## a-B₃₆Nb₃₂Ti₂₁Ge₁₁
ML-r2SCAN results
remark: a learned potential made the glass
dens.: 6.37 g/cm3